{"compound": "Fe₂CeTb₂B₉C", "space_group": "P4/mmm, No. 123", "method": "ML-DFT-r2SCAN", "remark": "4f moments left out", "absolute value of the spin polarization at EF [%]": 0.0}